Machine-learning estimates, not calculations

{"formula": "Pnnm PtGe2(110) on Fm-3m Co(111)", "xc": "surrogate r2SCAN+rVV10", "work of separation [J/m²]": 2.79}
{"formula": "CsCl-type ThTe (111) covered by monoclinic Pt3Si (11-1)", "xc": "surrogate r2SCAN+rVV10", "work of separation [J/m²]": 4.58}
{"formula": "rhombohedral CaUO4 (01-12) covered by fcc Ni (111)", "xc": "surrogate r2SCAN+rVV10", "remark": "this method failed a lab check: work of separation", "work of separation [J/m²]": 1.71}
{"formula": "Ta-terminated Ta2N (0001)–Ir (001) interface", "xc": "surrogate r2SCAN+rVV10", "remark": "this method has passed no lab check, and failed one on pairs that react", "work of separation [J/m²]": 7.61}
{"formula": "B2 YAg (110) covered by tetragonal Nb3Si (110)", "xc": "surrogate r2SCAN+rVV10", "work of separation [J/m²]": 2.86}
{"formula": "Ga(010) on ZnF2(110) (rutile structure)", "xc": "surrogate r2SCAN+rVV10", "remark": "this method failed a lab check: a work of adhesion's change between two substrates", "work of separation [J/m²]": 0.64}
{"formula": "cubic BeSe (110) covered by bcc Nb (110)", "xc": "surrogate r2SCAN+rVV10", "remark": "this method failed a lab check: work of separation", "work of separation [J/m²]": 1.77}
{"formula": "cubic ZrOS (110) covered by cubic InP (110)", "xc": "surrogate r2SCAN+rVV10", "work of separation [J/m²]": 1.31}
{"formula": "Cmcm Y3Ge4(001) on P21/c Ca3WO6(010)", "xc": "surrogate r2SCAN+rVV10", "remark": "this method failed a lab check: work of separation", "work of separation [J/m²]": 1.74}
{"formula": "P63/mmc Ti(10-10) on Pm-3m CsHgF3(100)", "xc": "surrogate r2SCAN+rVV10", "remark": "this method failed a lab check: work of separation", "work of separation [J/m²]": 4.82}
{"formula": "BaF2 (111)–Pb (001) interface", "xc": "surrogate r2SCAN+rVV10", "remark": "this method failed a lab check: a work of adhesion's change between two substrates", "work of separation [J/m²]": 0.26}
{"formula": "Pm-3m LaMg(100) on Cmc21 Cs2S3(110)", "xc": "surrogate r2SCAN+rVV10", "remark": "this method failed a lab check: work of separation", "work of separation [J/m²]": 2.17}